Neither calculated nor measured, every value below is a machine-learned model's estimate of what the named method would find. Some random noise has been added.

The value we adopt for the surrogate HSE06 binding energy (neutral pair relative to its separate neutral parts, positive if bound) of germanium with P on a host lattice site sitting right next to interstitial Zr is 1.0 eV.
Surrogate HSE06 | a vacancy whose nearest neighbours include one As and three Ga in silicon (remark: all defects neutral) | overall binding energy | 5.8 eV
In the case of a defect pair in germanium with one F atom in an interstitial position next to Ga at a site normally held by Ge, the pairing energy (isolated neutral defects minus neutral pair, positive if bound) from surrogate HSE06 is 0.7 eV.
Evaluating the binding energy (separated minus paired, all defects neutral) for substitutional Pd as a nearest neighbour of a substitutional In atom in silicon with surrogate HSE06 gives 1.4 eV.
The binding energy (drop in energy from two distant neutral defects to one neutral pair) obtained with surrogate HSE06 for interstitial Al immediately neighbouring a single B atom replacing Ge in germanium is about 1.48 eV.
Based on surrogate HSE06, the binding energy for a complex of S at a site normally held by Ge and one Ni atom in an interstitial position at nearest-neighbour separation in germanium (remark: all defects neutral) is estimated at about 1.53 eV.
Using surrogate HSE06, we find that the neutral binding energy (referenced to the two isolated neutral defects, positive if pairing is favoured) for the Ni interstitial and Nb at a site normally held by Ge on neighbouring sites in SiGe, ordered as zinc blende (the real alloy is random) is about 2.13 eV.
For the binding energy (neutral pair relative to its separate neutral parts, positive if bound) of a pair of adjacent defects in Si (Fd-3m) comprising Zn at a site normally held by Si and one Pt atom in place of a host Si atom, surrogate HSE06 yields 0.8 eV.
System: a vacancy whose nearest neighbours include two C and two S in Si; functional: surrogate HSE06; total association energy (energy released when the vacancy and all dopants come together, all species neutral): 7.1 eV.
With surrogate HSE06, the total binding energy (neutral cluster relative to all its separate neutral parts, positive if bound) for the MgB3V complex in Si is 3.1 eV.
The neutral-interstitial binding energy obtained with surrogate HSE06 for interstitial H held at the Zn4V cluster in germanium is 2.15 eV.
We report the surrogate HSE06 neutral complex binding energy for the first-neighbour pair formed by W at an interstitial site and Co at a site normally held by Si in SiGe (F-43m) as about 2.1 eV.
Density functional theory with surrogate HSE06 puts the interstitial trapping energy (energy before capture minus energy after, neutral charge states throughout) for Si (Fd-3m) containing the Au_i defect attached to a dopant-vacancy complex of composition N2V at 4.7 eV.
For a single Pt atom replacing Si and Hf at a site normally held by Si side by side in SiGe, surrogate HSE06 gives the pair dissociation energy (energy needed to split the neutral pair into isolated neutral defects) as 0.38 eV.
